Crystal  Symmetry  Method  Interband ε2 (1.5 eV)
Pt3TaMg2  R-3m  ML-r2SCAN meta-GGA  25.6
rhombohedral HfScMn5AlCr  R3m  ML-r2SCAN meta-GGA  29.2
orthorhombic Sr3Ag8In3  Immm  ML-r2SCAN meta-GGA  21.5
monoclinic Th6SnSe5  C2/m  ML-r2SCAN meta-GGA  5.47
trigonal ZrAg6Ge5As6Pd10  P3m1  ML-r2SCAN meta-GGA  25.1
monoclinic Nb7InCoPt5  Cm  ML-r2SCAN meta-GGA  37.6
orthorhombic Si3Ir3Sn  Cmcm  ML-r2SCAN meta-GGA  14.7
tetragonal LaPd2ZnGa  I-4m2  ML-r2SCAN meta-GGA  17.3
tetragonal LaZn2Ge3Ir2  P4/mmm  ML-r2SCAN meta-GGA  20.0
orthorhombic LaMn2V12Ga8Pt4  Pmmm  ML-r2SCAN meta-GGA  29.5
LaZnAu  Imm2  ML-r2SCAN meta-GGA  22.7
trigonal Zn3Cu4NiAu8  P3m1  ML-r2SCAN meta-GGA  13.9